Machine-learning estimates (not simulated directly).

Q: What does ML-r²SCAN give for the a-HfSiO4/largely disordered BiSi interface, with 7 interfacial O atoms per nm² (remark: a learned potential made the glass)?
A: The work per unit area to separate the interface without relaxation is 1.89 J/m².

Task: estimate the ML-r²SCAN result for the a-HfO2/crystalline Au3Cu interface (remark: a learned potential made the glass).
Answer: work per unit area to separate the interface without relaxation 0.60 J/m²

Task: estimate the ML-r²SCAN result for the a-Al2O3/Sb3Pd interface (remark: a learned potential made the glass).
Answer: work per unit area to separate the interface without relaxation 0.19 J/m²

Q: What does ML-r²SCAN give for the a-HfSiO4/BaNb interface (remark: a learned potential made the glass)?
A: The work per unit area to separate the interface without relaxation is 2.30 J/m².

Task: estimate the ML-r²SCAN result for the a-HfSiO4/Pb3Zn interface, with 7 interfacial O atoms per nm² (remark: a learned potential made the glass).
Answer: work per unit area to separate the interface without relaxation 1.92 J/m²

Task: estimate the ML-r²SCAN result for the a-HfO2/crystalline Co interface (remark: a learned potential made the glass).
Answer: work per unit area to separate the interface without relaxation 1.74 J/m²

Q: What does ML-r²SCAN give for Re3Lu on amorphous SiO2 (remark: a learned potential made the glass)?
A: The work per unit area to separate the interface without relaxation is 2.30 J/m².

Q: What does ML-r²SCAN give for Os3Mo on amorphous ZrO2 (remark: a learned potential made the glass)?
A: The work per unit area to separate the interface without relaxation is 2.64 J/m².

Q: What does ML-r²SCAN give for Ta3Ni on amorphous ZrO2 with 7 O/nm² between them (remark: a learned potential made the glass)?
A: The work per unit area to separate the interface without relaxation is 3.04 J/m².

Task: estimate the ML-r²SCAN result for the a-Al2O3/crystalline Cd3NbC4 interface, with 2 interfacial O atoms per nm² (remark: a learned potential made the glass).
Answer: work per unit area to separate the interface without relaxation 2.04 J/m²

Task: estimate the ML-r²SCAN result for the a-SiO2/crystalline Ti interface (remark: a learned potential made the glass).
Answer: work per unit area to separate the interface without relaxation 3.62 J/m²

Task: estimate the ML-r²SCAN result for the a-Al2O3/largely disordered La3Ni interface (remark: a learned potential made the glass).
Answer: work per unit area to separate the interface without relaxation 3.69 J/m²